Machine-learning estimates, not calculations

With ML-HSE06, we obtain for Na on the In site beside a N atom occupying a P site in zinc-blende InP (remark: shallow levels aren't counted) a -1/-2 ionization level above the VBM of 0.4 eV. With surrogate HSE06, we obtain for Mn on Zn's site next to Nb on Zn's site in crystalline InGaZnO4, with Ga and Zn ordered in rows (remark: shallow levels aren't counted) a +2/+1 thermodynamic level (from VBM) of 2.7 eV. With ML-estimated HSE06, we obtain for the nearest-neighbour pair of a single Fe atom replacing Si and K at a site normally held by Si in β-Si3N4 (remark: shallow levels aren't counted) a thermodynamic charge transition level (0/-1) from the valence band of 1.24 eV. With ML-predicted HSE06, we obtain for the F_S-Na_i complex in 2H-MoS2 (remark: shallow levels aren't counted) a thermodynamic charge transition level (+1/0) from the valence band of 0.73 eV. Calculations on the nearest-neighbour pair of a single Cu interstitial and Hf at a site normally held by In in bixbyite In2O3 (space group Ia-3) with ML-estimated HSE06 (remark: shallow levels aren't counted) yield a location of ε(+3/+2) above the valence band edge of 1.02 eV. Calculations on a vacancy of O next to interstitial Cr in theta-Al2O3 with ML-estimated HSE06 (remark: shallow levels aren't counted) yield a (+4/+3) level measured from the valence band maximum of 1.59 eV. With ML-predicted HSE06, we obtain for substitutional Sr on the Si site as a nearest neighbour of Nb at a site normally held by Si in alpha-quartz SiO2 (space group P3221) (remark: shallow levels aren't counted) a +2/+1 ionization level above the VBM of 0.35 eV. With ML-estimated HSE06, we obtain for the Cl_i defect in the first coordination shell of Zn at a site normally held by Si in silicon (remark: shallow levels aren't counted) a ε(+1/0) above the valence band maximum of 0.2 eV.